Estimates, from a fitted model

# ML-estimated Vickers hardness [gigapascals]; ML-estimated Debye temperature [K]; ML-estimated enthalpy of formation ΔH_f [eV per atom]; ML-estimated melting temperature [K]
LiCoHS0.28Cr0.72O5: 3.50 416 -1.6 910
Ag0.91Sb0.09: 2.16 196 -0.01 1019
GeB2Ru5: 11.8 407 -0.25 1920
MgNiTe: 3.87 310 -0.61 1395
PAsRh: 11.5 488 -0.60 1524
SrYbAgS3 (space group No. 63): 2.14 247 -1.8 1543
HfZrNbVC4: 27.9 649 -0.8 3113
Hf6In3N11: 16.4 415 -1.3 2189